Estimated by a model fitted to DFT

We ran surrogate HSE on a pair made of a Co interstitial and vanadium replacing Si in 4H-SiC (remark: shallow levels aren't counted) and found that its transition level above valence band (+2/+1) is 0.66 eV. We ran estimated HSE06 on a N_O substitution next to a Mn atom at an interstitial site in m-HfO2 (remark: shallow levels aren't counted) and found that its thermodynamic charge transition level (+3/+2) from the valence band is 1.56 eV. We ran ML-estimated HSE06 on As on B's site next to Ti on B's site in h-BN (P63/mmc) (remark: shallow levels aren't counted) and found that its transition level above valence band (+1/0) is 2.93 eV. When substitutional fluorine on the oxygen sublattice paired with sulfur replacing an oxygen atom in monoclinic ZrO2 is calculated with estimated HSE06 (remark: shallow levels aren't counted), the ε(0/-1) referenced to the valence band edge is 5.12 eV. We ran ML-predicted HSE06 on Zn substituting for Si adjacent to a single Mg atom replacing Si in α-quartz SiO2 (remark: shallow levels aren't counted) and found that its location of ε(-2/-3) above the valence band edge is 4.51 eV. We ran ML-predicted HSE06 on the Li_Ga-V_Ga pair in wurtzite GaN (remark: shallow levels aren't counted) and found that its transition level for -1/-2 relative to the VBM is 1.89 eV. When substitutional F on the O site paired with substitutional As on the In site at nearest-neighbour distance in bixbyite In2O3 is calculated with ML-predicted HSE06 (remark: shallow levels aren't counted), the ε(+3/+1) above the valence band maximum is 1.81 eV. We ran ML-predicted HSE06 on a complex of Fe occupying one Al site and substitutional C on the Al site at nearest-neighbour separation in rhombohedral LaAlO3 (remark: shallow levels aren't counted) and found that its -2/-3 level relative to the VBM is 5.24 eV. When the Ag_Al-Li_Al complex in alpha-Al2O3 (R-3c) is calculated with ML-HSE06 (remark: shallow levels aren't counted), the 0/-1 level relative to the VBM is 1.31 eV. When the nearest-neighbour pair of the Te_Ge substitutional defect and Bi occupying one Ge site in α-Ge is calculated with ML-HSE06 (remark: shallow levels aren't counted), the +3/+1 ionization level above the VBM is 0.24 eV. When an Y_Be substitution paired with an extra, interstitial nitrogen atom in bromellite (BeO) is calculated with ML-HSE06 (remark: shallow levels aren't counted), the +2/+1 level relative to the VBM is 1.94 eV. When substitutional Nb on the Ga sublattice beside substitutional Al on the Ga sublattice in zinc-blende GaAs (F-43m) is calculated with ML-estimated HSE06 (remark: shallow levels aren't counted), the transition level for +2/+1 relative to the VBM is 0.38 eV. When a complex of chlorine replacing an oxygen atom and phosphorus on the oxygen site in tetragonal GeO2 is calculated with ML-estimated HSE06 (remark: shallow levels aren't counted), the +4/+2 charge-state transition energy above the VBM is 0.98 eV. We ran ML-predicted HSE06 on Au on Si's site next to interstitial Co in diamond cubic Si (Fd-3m) (remark: shallow levels aren't counted) and found that its transition level above valence band (0/-1) is 0.76 eV. When a manganese atom occupying an indium site beside a fluorine atom occupying an oxygen site in InGaZnO4 (P2/m) (an ordered alloy) is calculated with surrogate HSE06 (remark: shallow levels aren't counted), the transition level above valence band (+2/+1) is 0.43 eV. When the Sb_Y substitutional defect next to the Na interstitial in bixbyite Y2O3 is calculated with ML-predicted HSE06 (remark: shallow levels aren't counted), the transition level above valence band (+3/+1) is 2.91 eV. When the first-neighbour pair formed by Nb on the Al sublattice and the Be_Al substitutional defect in wurtzite AlN is calculated with estimated HSE06 (remark: shallow levels aren't counted), the energy of the +1/0 transition above the valence band top is 3.53 eV. When a defect pair of a substitutional O impurity and vanadium at an interstitial site in diamond (C) is calculated with ML-DFT-HSE06 (remark: shallow levels aren't counted), the (+2/+1) double donor level above the valence band is 0.21 eV. When the Nb_Si-Cr_i complex in sinoite (Si2N2O) is calculated with estimated HSE06 (remark: shallow levels aren't counted), the ε(0/-1) − E_V is 4.64 eV. We ran ML-estimated HSE06 on C on S's site next to Ga on Zn's site in zinc-blende ZnS (remark: shallow levels aren't counted) and found that its (0/-1) level measured from the valence band maximum is 1.08 eV. When the P-on-In substitution as a nearest neighbour of Ba occupying one In site in zinc-blende InP is calculated with estimated HSE06 (remark: shallow levels aren't counted), the location of ε(+1/0) above the valence band edge is 1.29 eV. When the La-on-Zr substitution next to one S atom in place of a host O atom in Hf0.5Zr0.5O2 in hafnia's polar orthorhombic form, with Hf and Zr in alternate (001) planes is calculated with estimated HSE06 (remark: shallow levels aren't counted), the +3/+1 level relative to the VBM is 1.7 eV. We ran ML-estimated HSE06 on Mn at an interstitial site as a nearest neighbour of Ru on the Si sublattice in SiGe, ordered as zinc blende (the real alloy is random) (remark: shallow levels aren't counted) and found that its transition level above valence band (+2/+1) is 0.02 eV. We ran ML-predicted HSE06 on the nearest-neighbour pair of a single Ta atom replacing Cd and Hf at a site normally held by Cd in zinc-blende CdTe (F-43m) (remark: shallow levels aren't counted) and found that its transition level above valence band (+3/+1) is 1.21 eV.